Neural-network predictions for known or invented materials

formula  theory  remark  result
interface of PbGeO3 with KTa0.75Nb0.25O3 on a (001) SrTiO3 substrate  an ML model of a dielectric-dependent hybrid + SOC  this method failed a lab check  Ev(PbGeO3) - Ev(KTa0.75Nb0.25O3) 1.00 eV
Sr0.5Ca0.5HfO3/LaAl0.5Y0.5O3 on KTaO3(001)  an ML model of a dielectric-dependent hybrid + SOC  this method failed a lab check  Ev(Sr0.5Ca0.5HfO3) - Ev(LaAl0.5Y0.5O3) -0.47 eV
interface of BiAl0.25Sc0.75O3 with Sr0.5Ca0.5SnO3 on a (001) SrTiO3 substrate  an ML model of a dielectric-dependent hybrid + SOC  this method failed a lab check  Ev(BiAl0.25Sc0.75O3) - Ev(Sr0.5Ca0.5SnO3) 1.75 eV
interface of YScO3 with SrTiO3 on a (001) NdGaO3 substrate  an ML model of a dielectric-dependent hybrid + SOC  this method failed a lab check  Ev(YScO3) - Ev(SrTiO3) -0.21 eV